Neural-network predictions for known or invented materials (not first-principles results)

crystal & space group & method & result \\
\hline
TbInO$_{3}$ & Pnma, no. 62 & ML-DFT (r2SCAN) & ε$_{elec}$ from r2SCAN 4.32 \\
Na$_{2}$CdSnTe$_{4}$ & Pca2$_{1}$, no. 29 & ML-r2SCAN and r2SCAN+rVV10 & high-frequency relative permittivity 6.53 \\
BiCdO$_{2}$Br & P2$_{1}$/m, no. 11 & ML-r2SCAN and r2SCAN+rVV10 & high-frequency relative permittivity 4.74 \\
Mg$_{5}$VO$_{6}$ & P4/mmm, no. 123 & ML-DFT (r2SCAN) & high-frequency relative permittivity 3.47 \\
ZnIr2Se4 & P-3m1 & ML-DFT (r2SCAN) & ε$_{elec}$ from r2SCAN 15.8 \\
Sr$_{2}$Cr$_{2}$O$_{7}$ & C2/m, no. 12 & ML-hybrid DFT (HSE06) & high-frequency relative permittivity 3.52 \\
K$_{4}$Na$_{3}$AgCl$_{8}$ & R$\bar{3}$m, no. 166 & ML-r2SCAN and r2SCAN+rVV10 & high-frequency relative permittivity 2.49 \\
Y$_{3}$WO$_{7}$ & C222$_{1}$, no. 20 & ML-r2SCAN and HSE06 & high-frequency relative permittivity 4.31 \\
Mg2Al2O5 & P-3m1 & ML-DFT (r2SCAN) & ε$_{elec}$ from r2SCAN 2.83 \\
Ba$_{2}$Cd$_{3}$TeAs$_{2}$Cl$_{2}$F$_{6}$ & P$\bar{1}$, no. 2 & ML-hybrid DFT (HSE06) & high-frequency relative permittivity 4.40 \\
K$_{2}$CuOF$_{5}$ & Cmcm, no. 63 & ML-r2SCAN+U and HSE06 & high-frequency relative permittivity 2.36 \\
V$_{3}$Cr$_{2}$Fe$_{3}$Co$_{4}$O$_{22}$ & C2/m, no. 12 & ML-HSE06, on the structure from r2SCAN+U & high-frequency relative permittivity 5.89 \\
ordered Cs$_{2}$K$_{0.5}$Li$_{0.5}$GaF$_{6}$ & R$\bar{3}$m, no. 166 & ML-DFT (r2SCAN) & high-frequency relative permittivity 2.19 \\
ordered Ba$_{2}$TiSi$_{0.5}$Ge$_{0.5}$As$_{2}$P$_{2}$ & P$\bar{1}$, no. 2 & ML-DFT (r2SCAN) & high-frequency relative permittivity 11.1 \\
Ag$_{2}$GeMnS$_{4}$ & P6$_{3}$mc, no. 186 & ML-DFT (r2SCAN) & ε$_{elec}$ from r2SCAN 6.55 \\
Sr$_{2}$AlVO$_{6}$ & C2/m, no. 12 & ML-DFT (r2SCAN) & high-frequency relative permittivity 5.47 \\
RaSiO$_{3}$ & R32, no. 155 & ML-DFT (r2SCAN) & ε$_{elec}$ from r2SCAN 3.00 \\
CsYSi$_{2}$O$_{6}$ & C2/m, no. 12 & ML-r2SCAN0 & high-frequency relative permittivity 2.60 \\
Cu$_{3}$PSe$_{2}$S$_{2}$ & P$\bar{1}$, no. 2 & ML-DFT (r2SCAN) & ε$_{elec}$ from r2SCAN 10.0 \\
Zr2Al2SeSO5 & P2/c & ML-DFT (r2SCAN) & high-frequency relative permittivity 5.31 \\
RbNa$_{2}$SbO$_{4}$ & Fdd2, no. 43 & ML-hybrid DFT (HSE06) & high-frequency relative permittivity 2.57 \\
Gd2Ti2O5S2 & I4/mmm & ML-DFT (r2SCAN) & ε$_{elec}$ from r2SCAN 6.33 \\
Sr$_{2}$IrTaO$_{6}$ & C2/m, no. 12 & ML-DFT (r2SCAN) & high-frequency relative permittivity 5.75 \\
Fr4Br3Cl & Pm-3m & ML-r2SCAN and r2SCAN+rVV10 & high-frequency relative permittivity 2.59 \\
Pb$_{2}$CdO$_{2}$Br$_{2}$ & C2/m, no. 12 & ML-r2SCAN and r2SCAN+rVV10 & high-frequency relative permittivity 4.99 \\
SrC$_{2}$O$_{5}$ & Cm, no. 8 & ML-hybrid DFT (HSE06) & high-frequency relative permittivity 2.35 \\
GdAlO$_{3}$ & R3m, no. 160 & ML-hybrid DFT (HSE06) & high-frequency relative permittivity 3.95 \\
Ga$_{2}$SiS$_{5}$ & C2, no. 5 & ML-hybrid DFT (HSE06) & high-frequency relative permittivity 5.13 \\
PbF2 & Pnma & ML-DFT (r2SCAN) & high-frequency relative permittivity 3.53 \\
Tm$_{2}$Ge$_{2}$O$_{7}$ & Fd$\bar{3}$m, no. 227 & ML-DFT (r2SCAN) & ε$_{elec}$ from r2SCAN 4.02 \\
ZnSnP$_{2}$ & P$\bar{4}$m2, no. 115 & ML-DFT (r2SCAN) & high-frequency relative permittivity 10.7 \\
CuF$_{2}$ & C2/m, no. 12 & ML-r2SCAN+rVV10 and HSE06 & high-frequency relative permittivity 2.57 \\